Calculated results with some random noise added

4H-SiC, chlorine at a carbon site next to a fluorine interstitial by approximate HSE06 -> pair binding energy (Cl_C(+3) + F_i(-1) → Cl_C–F_i(+2)) 1.93 eV
alpha-Al2O3, Zn-on-Al substitution with Ca on the Al sublattice as its nearest neighbour by approximate HSE06 -> binding energy evaluated at mid-gap -0.75 eV
wurtzite GaN, V_Ga vacancy beside Fe in place of one Ga atom by approximate HSE06 -> binding energy (positive if they attract) (Fe_Ga(0) + v_Ga(+1) → Fe_Ga–v_Ga(+1)) 0.45 eV
monoclinic HfO2, O vacancy in the first coordination shell of a single Mg atom replacing Hf by approximate HSE06 -> transition level above valence band (0/-1) 4.33 eV
beta-Ga2O3, oxygen vacancy beside lithium in place of one gallium atom by approximate HSE06 -> ε(+2/+1) − E_V 0.63 eV
monoclinic ZrO2, complex of substitutional Ca on the Zr sublattice and substitutional N on the O sublattice by approximate HSE06 (remark: the host may rearrange around Ca_Zr–N_O(0); Ca_Zr–N_O(-1) has rearranged away from the named sites; the host may rearrange around Ca_Zr–N_O(-1)) -> 0/-1 transition level relative to the CBM (downward) 2.72 eV